Provenance: each value below was estimated by a machine-learned model emulating the named method, and none was calculated or measured. Some random noise has been added.

At the estimated HSE level, the binding energy E_b (energy released on pairing) for neutral pair from neutral constituents for the W_Al-Sc_i associate in rhombohedral perovskite LaAlO3 is 0.5 eV.
The interfacial work of separation that estimated r2SCAN+rVV10 assigns to Co(0001)/fluorite-structured CaF2(111) with a sheet density of 3.9e14 fluorine atoms per cm² between film and substrate (remark: this method failed a lab check: a work of adhesion's change between two substrates) is about 0.49 J/m^2.
The relaxed adhesion energy (work per area to split the interface, minimized over which surface keeps the impurity) obtained with estimated r2SCAN+rVV10 for Ta(110) bonded to TiO2-terminated cubic perovskite-structured SrTiO3(001) with carbon at a coverage of 0.45 ML in between (remark: this method failed a lab check: a work of adhesion's change between two substrates) is 2.6 J/m^2.
What does estimated HSE give for the binding energy of the complex (neutral defects, energy released on pairing) of interstitial Ta next to interstitial Ti in diamond-cubic Ge (Fd-3m)? 1.4 eV.
The entry for the Mo/Si(110) interface with substitutional carbon (remark: an idealized interface) records the estimated r²SCAN energy of segregation (dopant at the optimal interface site minus dopant in the semiconductor) as -0.5 eV.
System: In_Hf-Coᵢ in ferroelectric orthorhombic HfO₂; functional: estimated HSE; binding energy Eb for neutral defects (positive = bound): about 5.27 eV.
At the estimated r²SCAN level, the relaxed work of adhesion for the Ag(001)/ruthenium diboride-structured RuB2(110) interface with nitrogen at 7.6 atoms per nm² (remark: not checked against measurements) is 1.7 J/m^2.
Estimated HSE predicts the trapping energy (energy released when the neutral cluster binds one more neutral interstitial) for the complex formed when one oxygen atom in an interstitial position joins the dopant-decorated vacancy B3V in diamond cubic Si to be about 2.04 eV.
